formula & space group & case & functional & remark & result \\
\hline
Ga$_{2}$CuAsTe$_{2}$ & Cm & - & ML-HSE06 & - & estimated energy gap 0.91 eV \\
NaCs$_{2}$SbS$_{4}$ & I$\bar{4}$2m & - & ML-r2SCAN+rVV10 & - & formation energy from the elements -1.07 eV atom⁻¹ \\
cubic Tm₃PbN(110) surface & Pm3̄m & - & ML-r2SCAN & - & electron work function 3.00 eV \\
Y2OS2 & Cm & (20-1) surface, from the bulk band edges & ML-HSE06 & - & valence band maximum below the vacuum level 6.48 eV \\
Au$_{3}$B$_{5}$O$_{12}$ & Pnma & - & ML-r2SCAN+rVV10 & - & m$_{h}$* 4.5 m_0 \\
melt-quenched amorphous As$_{40}$S$_{14}$Se$_{8}$Te$_{38}$ & - & - & ML-r2SCAN+D3 & a learned potential made the glass & energy of formation 0.06 eV atom⁻¹ \\
melt-quenched amorphous Si$_{0.63}$Al$_{0.2}$Zr$_{0.09}$B$_{0.08}$O$_{x}$N$_{y}$ (N/(N+O) = 0.16) & - & - & ML-r2SCAN+rVV10 & a learned potential made the glass & material density 2.73 g/cm^3 \\
PtSn/diamond (111) stack & - & - & ML-r2SCAN with HSE06 band edges & this method failed a lab check & n-type Schottky barrier height 4.24 eV \\
amorphous Si58B26N16 oxynitride with 15% N & - & - & ML-r2SCAN+rVV10 & a learned potential made the glass & formation energy E$_{f}$ -2.39 eV atom⁻¹ \\
O in Ta at 550 K & - & - & ML-r2SCAN & - & Gibbs free energy of grain boundary segregation -1.39 eV \\
Sr in Cu at 700 K & - & - & ML-r2SCAN & - & Gibbs free energy of grain boundary segregation -1.95 eV \\
PtLa$_{2}$Se & I$\bar{4}$3m & (110) facet & ML-r2SCAN & - & E$_{ads}$(H) from r2SCAN -0.76 eV \\
amorphous S54P34Zr12 oxide & - & - & ML-r2SCAN with HSE06's shift & a learned potential made the glass; this method failed a lab check & estimated Tauc bandgap E$_{g}$ 5.61 eV \\
CdAg$_{4}$Si$_{2}$S$_{7}$ & Cc & - & ML-r2SCAN & - & ε$_{∞}$ 5.93 \\
PdCd$_{4}$Tl$_{6}$Mg$_{2}$F$_{20}$ & P$\bar{3}$m1 & - & ML-r2SCAN & - & incompressibility 68 GPa \\
TaLi$_{7}$O$_{6}$ & R3 & - & ML-r2SCAN & - & low-frequency dielectric constant 12.7 \\
BeTm$_{2}$O$_{4}$ & Pnma & - & ML-r2SCAN+U & without LO-TO splitting & highest phonon wavenumber at q = 0 (without LO–TO splitting) 989 cm^-1 \\
CsCaZnInS4 & Cmcm & at 300 K & ML-r2SCAN & - & κ$_{L}$ (isotopically pure) 1.86 W/(m·K) \\
LaCu$_{3}$(CCl)$_{6}$·3H$_{2}$O & P6$_{3}$/mcm & - & ML-r2SCAN+rVV10 & - & incompressibility 25.5 GPa \\
melt-quenched amorphous B$_{2}$O$_{3}$-CaO-SiO$_{2}$ (25 mol% B$_{2}$O$_{3}$ and 25 mol% SiO$_{2}$, balance CaO) & - & - & ML-r2SCAN & a learned potential made the glass & zero-frequency dielectric constant 7.8 \\
Ga$_{4}$Ti$_{8}$Na$_{8}$S$_{21}$O$_{3}$ & C2/m & - & ML-HSE06 & - & estimated energy gap 1.18 eV \\
Sc$_{4}$Cr$_{2}$C$_{3}$Ga$_{3}$ & C2/c & - & ML-r2SCAN & - & Drude plasma energy ħΩ_p 1.97 eV \\
Fe$_{2}$BaSe$_{4}$ & P$\bar{4}$2$_{1}$c & (112) facet & ML-r2SCAN & - & valence band maximum below the vacuum level 5.26 eV \\
Ga$_{2}$Nb$_{3}$C & P4$_{1}$32 & neutral gallium monovacancy, Ga-rich regime & ML-r2SCAN & - & formation enthalpy 2.13 eV \\
InGaAs (56.25% In)/In$_{0.25}$Al$_{0.0625}$Ga$_{0.6875}$As$_{0.1875}$Sb$_{0.8125}$ heterojunction, strained to GaSb (001) & - & - & ML-HSE06 + SOC & this method failed a lab check & ΔE$_{c}$ (In$_{0.25}$Al$_{0.0625}$Ga$_{0.6875}$As$_{0.1875}$Sb$_{0.8125}$ relative to In$_{0.5625}$Ga$_{0.4375}$As) 0.61 eV \\
AlZn$_{4}$Mg & Immm & interstitial aluminum (Al$_{i}$) diffusion, path: the easiest & ML-r2SCAN on a learned potential's paths & - & E$_{mig}$ 0.23 eV \\
TiSe$_{2}$/1L-GaS junction & - & - & ML-r2SCAN+rVV10 with HSE06 band edges & this method failed a lab check & n-type Schottky barrier height 1.86 eV \\
CaCoRh2O5 & Cmcm & - & ML-r2SCAN+U+rVV10 and HSE06 & - & ε$_{∞}$ 6.07 \\
Y$_{4}$SbSe$_{2}$ & Cmcm & (001) facet & ML-r2SCAN+rVV10 & - & electron work function 3.25 eV \\
SnRb$_{2}$Cl$_{6}$ & Fm$\bar{3}$m & - & ML-r2SCAN+rVV10 & without LO-TO splitting & highest phonon wavenumber at q = 0 (without LO–TO splitting) 316 cm^-1 \\
InFeCu$_{2}$Se$_{4}$ & Im$\bar{3}$ & - & ML-HSE06 & - & estimated energy gap 1.09 eV \\
Hg$_{2}$AgHf$_{5}$ & P4$_{2}$/mcm & - & ML-r2SCAN & - & estimated energy gap 0.00 eV \\